{"compound": "amorphous Ta0.73Sr0.27O2.095", "method": "ML-r2SCAN+rVV10", "remark": "a learned potential made the glass", "ΔE_f [eV atom⁻¹]": -3.15}
{"compound": "amorphous B70Mg19Y11 oxide", "method": "ML-r2SCAN+rVV10", "remark": "a learned potential made the glass", "ΔE_f [eV atom⁻¹]": -2.79}